ML-DFT-r2SCAN predicts that a (01-14) slab of TiSbO2 (P-3m1, #164) has a surface formation energy of 0.46 J m⁻². ML-r2SCAN+rVV10 predicts that a (001) slab of K2Pd3Se4 (Fddd, #70) has a surface formation energy of 0.21 J m⁻². ML-r2SCAN+U+rVV10 gives a (111) slab of CrTiCl6 (C2/c, #15) a surface formation energy of 0.27 J m⁻². ML-DFT-r2SCAN predicts that the (100) surface of Ti3Fe2N2 (I4/mmm) has a surface formation energy of 2.00 J m⁻². ML-DFT-r2SCAN predicts that a (001) slab of CsCu2Ir3O11 (P-1, #2) has a surface formation energy of 0.48 J m⁻². ML-DFT-r2SCAN predicts that a (010) slab of ScW3B4 (Pmm2, #25) has a surface formation energy of 3.07 J m⁻². ML-DFT-r2SCAN gives a (114) slab of ZnTi2Al5 (I4/mmm, #139) a surface formation energy of 1.54 J m⁻². ML-DFT-r2SCAN gives a (130) slab of BaMgCdTe3 (Cmcm, #63) a surface formation energy of 0.28 J m⁻².